ML estimates.

largely disordered Mg3V on amorphous HfO2 was studied in ML-DFT-r2SCAN (remark: a learned potential made the glass; this method failed a lab check), where its gate electrode EWF equals 3.38 eV. Within ML-DFT-r2SCAN, Co4RhGa (I422, tetragonal) is found to have an ωp of 4.91 eV. Ba5Zn3Sb (Cmmm, orthorhombic) was studied in ML-r²SCAN+rVV10, where its shear modulus equals 12.2 GPa. Within ML-DFT-r2SCAN, Sc5Ag9Au6 (Pm-3m, cubic) is found to have an average linear thermal expansivity at room temperature of 16.1 ppm/°C.